compound, space group, functional, remark, estimated bandgap [eV]
Rb2Sc3B3C24, P1, ML-DFT-HSE06, -, 0.14
ZnNi13Mo6Se3O41, P21/c, ML-DFT-HSE06, -, 3.61
barium aluminum telluride (BaAl2Te4), P21/c, ML-DFT-HSE06, -, 2.49
titanium ruthenium tantalum oxide (TiRuTaO6), P-1, ML-DFT-HSE06, -, 1.60
K12Li4In4GeTe12, I23, ML-DFT-HSE06, -, 2.03
ErCuW2O8, P-1, ML-DFT-HSE06, 4f levels left out, 2.50
Fr2Ga2GeB2O9, C2, ML-DFT-HSE06, -, 5.28
calcium stannate (CaSnO3), C2/m, ML-DFT-HSE06, -, 4.21
sodium cadmium uranium oxide (Na4CdUO6), R3, ML-DFT-HSE06, -, 3.95
C15H17N3O3S, Pmn21, ML-DFT-HSE06, -, 3.74
CsKLiAlF6, Fm-3m, ML-DFT-HSE06, -, 9.78
Y6C2N, C2/m, ML-DFT-HSE06, -, 0.00
TiPd2O6, Pnn2, ML-DFT-HSE06, -, 1.63
Zr-V-W compound ZrV8W3, P6/mmm, ML-DFT-HSE06, -, 0.00
C24H36N2O4Te2, P-1, ML-DFT-HSE06, -, 3.27
manganese titanium hafnium oxide (Mn2TiHfO6), R3, ML-DFT-HSE06, -, 3.68
KNaMgSnSe4, Ima2, ML-G0W0 with spin-orbit coupling, -, 3.30
CsRb2AcSi3Rh, Cmmm, ML-DFT-HSE06, -, 0.00
copper oxide (Cu7O3), P4/mmm, ML-DFT-HSE06, -, 0.59
InSiTe3, P-31m, ML-DD-RSH-CAM with spin-orbit coupling, -, 0.87
magnesium rhodium germanide (MgRh2Ge), Cmcm, ML-DFT-HSE06, -, 0.00
La6PTe5, C2/m, ML-DFT-HSE06, -, 0.00
Te3S, Im-3m, ML-DFT-HSE06, -, 0.00
In2GeSe5, Cmce, ML-HSE06+D3, -, 1.50
SrCa(O2)(OH)2, P2/m, ML-DFT-HSE06, -, 4.63
actinium yttrium oxide (AcYO3), R-3, ML-DFT-HSE06, -, 5.20
BaCu2ScSe4, I222, ML-DFT-HSE06, -, 0.00
strontium tin telluride (Sr3SnTe4), R3m, ML-DFT-HSE06, -, 1.24
KBaBiWO6, R3, ML-DD-RSH-CAM with spin-orbit coupling, -, 3.52
Mg4Cd4O(O2)F12, R3m, ML-DFT-HSE06, -, 3.34
potassium thallium iodide (K3TlI4), I4/mmm, ML-DFT-HSE06, -, 3.62
strontium iron aluminum germanide (SrFeAlGe2), P3m1, ML-DFT-HSE06, -, 0.00